README: all listed values are machine-learned estimates of what the stated method would give and should not be cited as calculations or measurements. Some random noise has been added.

The estimated HSE06 value of the neutral-pair binding energy for the B_i defect in the first coordination shell of Na at an interstitial site in zinc-blende GaSb is 1.4 eV.
The binding energy of the added interstitial for a monovacancy with one N substituted in its first shell in Si (Fd-3m) with interstitial Cr attached (remark: all defects neutral), according to estimated HSE06, is about 3.2 eV.
With estimated HSE06, the neutral binding energy (referenced to the two isolated neutral defects, positive if pairing is favoured) for As at a site normally held by O and the N_i defect in adjacent positions in the SnO (P4/nmm) lattice is 0.4 eV.
Applied to a film of Co(0001) on B-type pentoxide-type Ta2O5(100) with 6.2 atoms/nm² of H at the interface (remark: not checked against measurements), estimated r2SCAN gives the work of separation (relaxed, with the impurity staying on whichever surface gives the lower energy) as 0.5 J/m2.
We consider the first-neighbour pair formed by In at a site normally held by Si and substitutional Zn in silicon, for which the estimated HSE06 neutral-pair binding energy is 0.7 eV.
Based on estimated HSE06, the pair binding energy for the nearest-neighbour pair of Bi at a site normally held by Ge and an interstitial W atom in SiGe, ordered as zinc blende (the real alloy is random) (remark: all defects neutral) is estimated at about 0.0 eV.
If estimated r2SCAN is used for the C_i defect sitting between the TaN film and the Ge(111) surface (remark: an idealized interface), the resulting bulk-to-interface segregation energy is about -2.3 eV.
Property: pair binding strength (energy by which the neutral pair lies below its separate neutral constituents); system: Na at an interstitial site in the first coordination shell of the Zn_i defect in SiGe, ordered as zinc blende (the real alloy is random); estimated HSE06 value: about 1.1 eV.
For a system consisting of a single Nb adatom in the first coordination shell of one F atom adsorbed on the sheet in monolayer MoS2 (remark: all defects neutral), the estimated HSE06 pairwise binding energy is about 4.22 eV.
Density functional theory with estimated r2SCAN puts the relaxed adhesion energy (work per area to split the interface, minimized over which surface keeps the impurity) for Ta(110) on orthorhombic perovskite-type YAlO3(100) with B at 0.30 monolayer coverage where the two meet (remark: not checked against measurements) at 1.59 J/m2.
The relaxed film-substrate work of separation that estimated r2SCAN assigns to the interface between Ni(001) and TiO2-ended cubic perovskite-type BaTiO3(001) containing 10.1 atoms of B per square nanometre (remark: not checked against measurements) is about 1.6 J/m².
For the relaxed separation energy per unit area of the Cu(111)/WSi2(001) (molybdenum disilicide structure) boundary decorated with 3.6e14 atoms/cm² of Cr (remark: this method has passed no lab check, and failed one on pairs that react), estimated r2SCAN+rVV10 yields 3.22 J/m2.
As for the 1NN complex of the Na_Si substitutional defect with the O_C substitutional defect in SiC (F-43m), the neutral-pair binding energy with estimated HSE06 comes out at 4.4 eV.
What does estimated HSE06 give for the neutral-pair binding energy of the nearest-neighbour configuration of the Mg-on-Si substitution and the Mn interstitial in SiGe (F-43m)? 2.01 eV.
